Surrogate-model predictions

| Compound | Method | Remark | Work of separation [J/m²] |
|---|---|---|---|
| Pm-3m LaAlO3(110) on P21/c Sr2B2O5(100) | estimated r2SCAN+rVV10 | - | 1.22 |
| C2/m Ni3Sn4(001) on Fm-3m Ir(111) | estimated r2SCAN+rVV10 | - | 3.53 |
| film of FeCo(110) on KMgF3(100) | estimated r2SCAN+rVV10 | this method failed a lab check: work of separation | 0.64 |
| P21/c LaVO4(001) on I41/a CaWO4(112) | estimated r2SCAN+rVV10 | - | 1.07 |
| R-3m MgCN2(01-12) on I4/mmm Ca4Bi2O(001) | estimated r2SCAN+rVV10 | - | 0.5 |
| P63/mcm Mn5Ge3(10-10) on F-43m TiPtGe(110) | estimated r2SCAN+rVV10 | this method failed a lab check: work of separation | 2.93 |
| film of HoTl(110) on Gd2BiO2(103) | estimated r2SCAN+rVV10 | - | 1.56 |
| interface between TiAl(101) and C54-structured TiSi2(010) | estimated r2SCAN+rVV10 | this method has passed no lab check, and failed one on pairs that react | 3.34 |
| film of Ta(110) on BaSnO3(100) | estimated r2SCAN+rVV10 | this method failed a lab check: work of separation | 3.22 |
| film of NbRu(111) on CdTe(110) | estimated r2SCAN+rVV10 | this method failed a lab check: work of separation | 2.03 |
| Ia-3 Dy2O3(110) on Fm-3m K2Pt(110) | estimated r2SCAN+rVV10 | - | 0.96 |
| interface between Pb(111) and BaO-terminated BaZrO3(001) | estimated r2SCAN+rVV10 | this method failed a lab check: a work of adhesion's change between two substrates | 0.56 |
| film of TiTe2(0001) on Al(111) | estimated r2SCAN+rVV10 | - | 0.61 |
| film of Ti(10-10) on InN(11-20) | estimated r2SCAN+rVV10 | this method failed a lab check: work of separation | 4.5 |
| film of triclinic HfZrO4(001) [baddeleyite (001)] on CaS(100) | estimated r2SCAN+rVV10 | - | 0.8 |
| Pm-3m MgAg(100) on Pm-3m HfIr3(110) | estimated r2SCAN+rVV10 | - | 3.72 |